Properties predicted by machine learning for real and hypothetical materials (not simulated directly):

- amorphous Ga8S84Sb8: ML-r2SCAN+D3 (remark: a learned potential made the glass) energy of formation (E_form) -0.08 eV/atom
- amorphous Ge51Se5Ta13Te31: ML-r2SCAN+D3 (remark: a learned potential made the glass) energy of formation (E_form) -0.17 eV/atom
- amorphous Ta0.41Sc0.39Y0.16Ti0.04OxNy (N/(N+O) = 0.3): ML-r²SCAN (remark: a learned potential made the glass) energy of formation (E_form) -2.60 eV/atom
- amorphous As18Ga14Sb30Si38: ML-r2SCAN+D3 (remark: a learned potential made the glass) energy of formation (E_form) -0.16 eV/atom
- amorphous As17Ge50S33: ML-r2SCAN+D3 (remark: a learned potential made the glass) energy of formation (E_form) -0.05 eV/atom
- amorphous Si66Ti34 oxide: ML-r²SCAN (remark: a learned potential made the glass) energy of formation (E_form) -2.94 eV/atom
- amorphous Si41Ti41Ta18 oxynitride with 39% N: ML-r²SCAN (remark: a learned potential made the glass) energy of formation (E_form) -2.15 eV/atom
- amorphous Ga5Ge10Sb18Se67: ML-r2SCAN+D3 (remark: a learned potential made the glass) energy of formation (E_form) -0.20 eV/atom
- amorphous Si0.86Ti0.14O2: ML-r²SCAN (remark: a learned potential made the glass) energy of formation (E_form) -2.94 eV/atom
- amorphous Ga25Se8Te67: ML-r2SCAN+D3 (remark: a learned potential made the glass) energy of formation (E_form) -0.15 eV/atom
- amorphous Al72Si28 oxynitride with 12% N: ML-r²SCAN (remark: a learned potential made the glass) energy of formation (E_form) -2.80 eV/atom
- amorphous Al47Si43Y10 oxide: ML-r²SCAN (remark: a learned potential made the glass) energy of formation (E_form) -3.10 eV/atom
- amorphous Si59Al41 oxynitride with 24% N: ML-r²SCAN (remark: a learned potential made the glass) energy of formation (E_form) -2.47 eV/atom
- amorphous Si0.9Y0.1O1.95: ML-r²SCAN (remark: a learned potential made the glass) energy of formation (E_form) -2.99 eV/atom
- amorphous Al15Te85: ML-r2SCAN+D3 (remark: a learned potential made the glass) energy of formation (E_form) -0.04 eV/atom
- amorphous Si0.87Ta0.13O2.065: ML-r²SCAN (remark: a learned potential made the glass) energy of formation (E_form) -2.92 eV/atom